Calculated results with some random noise added

We ran approximate HSE06 on the Nb_Hf substitutional defect adjacent to Ba on the Hf sublattice in monoclinic HfO2 and found that its binding energy (positive if they attract) (Ba_Hf(-2) + Nb_Hf(+1) → Ba_Hf–Nb_Hf(-1)) is 1.15 eV. We ran approximate HSE06 on C on the S sublattice adjacent to the Re-on-W substitution in 2H-WS2 [P63/mmc] (remark: the donor level of Re_W is probably too deep) and found that its binding energy, neutral complex from neutral partners is 0.98 eV. When the nearest-neighbour pair of La on the Al sublattice and Cl on the O sublattice in α-Al2O3 is calculated with approximate HSE06, the complex binding energy with E_F at mid-gap is 0.93 eV. When F at an interstitial site paired with Te occupying one Si site at nearest-neighbour distance in silicon is calculated with approximate HSE06, the binding energy (positive if they attract) (Te_Si(+2) + F_i(-1) → Te_Si–F_i(+1)) is 1.56 eV. When the B_Ga-N_i pair in wurtzite GaN is calculated with approximate HSE06, the binding energy of the pair in charge state +2 is 1.65 eV. When Si at an Y site beside Hf on the Y site in bixbyite Y2O3 is calculated with approximate HSE06, the binding energy for Hf_Y(+1) + Si_Y(-1) → Hf_Y–Si_Y(0) is 0.38 eV. When a complex of Zn occupying one Ga site and the Sn-on-Ga substitution at nearest-neighbour separation in β-Ga2O3 is calculated with approximate HSE06, the association energy for Sn_Ga(+1) + Zn_Ga(0) → Sn_Ga–Zn_Ga(+1) is -0.1 eV. When one Zn atom in place of a host Ga atom with a vacant Ga site as its nearest neighbour in CuAu-type InGaAs2 (an ordered alloy) is calculated with approximate HSE06 (remark: Zn_Ga–v_Ga(-1) can rearrange into a lower defect; Zn_Ga–v_Ga can rearrange into a lower defect; v_Ga can rearrange into a lower defect), the pair binding energy (Zn_Ga(-1) + v_Ga(-1) + h⁺ → Zn_Ga–v_Ga(-1)) is 0.32 eV. We ran approximate HSE06 on a vacant silicon site beside a Ti_Si substitution in 4H-SiC (remark: Ti_Si–v_Si can rearrange into a lower defect; v_Si can rearrange into a lower defect) and found that its energy gain upon Ti_Si(0) + v_Si(-3) → Ti_Si–v_Si(-3) is 0.7 eV. When the first-neighbour pair formed by the Cl-on-Te substitution and the Cl_Te substitutional defect in zinc-blende ZnTe is calculated with approximate HSE06 (remark: the host may rearrange around Cl_Te–Cl_Te(-2); the host may rearrange around Cl_Te(-1)), the binding energy (positive if they attract) (Cl_Te(-1) + Cl_Te(-1) → Cl_Te–Cl_Te(-2)) is 0.29 eV. When O on F's site next to a vacancy of Ca in CaF2 [Fm-3m] is calculated with approximate HSE06 (remark: O_F–v_Ca can rearrange into a lower defect), the binding energy for O_F(0) + v_Ca(-2) → O_F–v_Ca(-2) is 0.03 eV. We ran approximate HSE06 on a nearest-neighbor pair of a V_Ga vacancy and Mg in place of one Ga atom in ZB GaAs (remark: Mg_Ga–v_Ga can rearrange into a lower defect; v_Ga can rearrange into a lower defect) and found that its binding energy of the pair in charge state -3 is -0.14 eV. We ran approximate HSE06 on the Al_Zn-H_i pair in zinc-blende ZnS [F-43m] and found that its binding energy (positive if they attract) (between neutral defects) is 2.69 eV. We ran approximate HSE06 on a nearest-neighbor pair of oxygen at a sulfur site and oxygen in place of one sulfur atom in bulk 2H-MoS2 and found that its binding energy of the pair in charge state 0 is 0.45 eV. When Mg substituting for Si directly beside the H_i defect in low quartz (SiO2) is calculated with approximate HSE06, the binding energy (positive if they attract) (Fermi level at mid-gap) is 3.3 eV. We ran approximate HSE06 on a complex of silver at a cadmium site and sodium at a cadmium site in zinc-blende CdTe and found that its pair binding energy at total charge -2 is -0.51 eV. We ran approximate HSE06 on the nearest-neighbour configuration of La substituting for Hf and Ga on the Hf sublattice in Hf0.5Zr0.5O2 in hafnia's polar orthorhombic form, with Hf and Zr in alternate (001) planes and found that its energy released by the reaction Ga_Hf(-1) + La_Hf(-1) → Ga_Hf–La_Hf(-2) is -0.14 eV. When the Na-on-Mg substitution in the first coordination shell of one Ga atom in place of a host Mg atom in rock-salt MgO is calculated with approximate HSE06, the binding energy (positive if they attract) (Ga_Mg(-1) + Na_Mg(-1) → Ga_Mg–Na_Mg(-2)) is 0.09 eV. We ran approximate HSE06 on the Mg_C-O_C complex in cubic diamond (C) and found that its binding energy (positive if they attract) (Fermi level at the valence band's top) is 4.24 eV. We ran approximate HSE06 on a complex of the H interstitial and the F-on-O substitution at nearest-neighbour separation in rhombohedral LaAlO3 and found that its stabilization energy of the pair in F_O(+1) + H_i(-1) → F_O–H_i(0) is 0.64 eV. When a single P atom replacing Se with O on the Se sublattice as its nearest neighbour in bulk 2H-WSe2 is calculated with approximate HSE06, the equilibrium binding energy at the conduction band's bottom is 0.1 eV. We ran approximate HSE06 on a nearest-neighbor pair of a fluorine atom occupying an oxygen site and an aluminum atom occupying a tin site in rutile SnO2 and found that its binding energy of the pair in charge state +1 is 0.4 eV. When a complex of tellurium replacing an antimony atom and a vacant gallium site in zinc-blende GaSb [F-43m] is calculated with approximate HSE06, the fixed-charge binding energy for Te_Sb(+1) + v_Ga(-3) → Te_Sb–v_Ga(-2) is 1.02 eV. We ran approximate HSE06 on beryllium replacing an aluminum atom next to carbon replacing a nitrogen atom in wurtzite AlN [P63mc] and found that its pair binding energy (Be_Al(0) + C_N(0) → Be_Al–C_N(0)) is 1.54 eV. When a complex of an Al atom occupying a Zr site and C in place of one O atom in monoclinic ZrO2 [P21/c] is calculated with approximate HSE06, the energy released by the reaction Al_Zr(-1) + C_O(-2) → Al_Zr–C_O(-3) is -0.57 eV. When substitutional chlorine on the oxygen sublattice next to a H_i interstitial in cuprite (Cu2O) is calculated with approximate HSE06, the energy released by the reaction Cl_O(+1) + H_i(0) → Cl_O–H_i(+1) is 0.58 eV. When the Ga_Zn-Sn_Ga complex in InGaZnO4 [P2/m] (an ordered alloy) is calculated with approximate HSE06, the E_B (neutral) is -0.37 eV. We ran approximate HSE06 on a complex of a Ge_In substitution and substitutional N on the O sublattice in c-In2O3 and found that its binding energy (positive if they attract) (Ge_In(+1) + N_O(-1) → Ge_In–N_O(0)) is 0.51 eV. When a nearest-neighbor pair of a Si_As substitution and Si replacing an As atom in cubic BAs [F-43m] is calculated with approximate HSE06, the complex binding energy for total charge -2 is 0.09 eV. We ran approximate HSE06 on Mg on the Si site beside C replacing a N atom in β-Si3N4 (remark: C_N–Mg_Si(+3) can rearrange into a lower defect; C_N–Mg_Si can rearrange into a lower defect) and found that its pair binding energy (C_N(+1) + Mg_Si(0) + 2 h⁺ → C_N–Mg_Si(+3)) is 1.33 eV.